| crystal | symmetry | theory | predicted band gap [eV] |
|---|---|---|---|
| cubic TiSn2Sb (titanium tin antimonide) | Fm-3m | ML-PBEsol | 0.00 |
| monoclinic La12Ir5Mn intermetallic | C2/m | ML-r2SCAN | 0.00 |
| tetragonal LaHfFe2 intermetallic | I4/mmm | ML-r2SCAN | 0.00 |
| orthorhombic CaAcAl2Ga8Cu | Pmmn | ML-r2SCAN | 0.00 |
| triclinic B2P2H7F3 | P1 | ML-r2SCAN+rVV10 | 6.09 |
| monoclinic Co3Ni10Ge2Se9S6 | P21/m | ML-r2SCAN+rVV10 | 0.00 |
| La2Mg18Ni6Ge4Pd3 | R3m | ML-r2SCAN | 0.00 |
| monoclinic FePIrO4 | C2/m | ML-r2SCAN+U | 1.42 |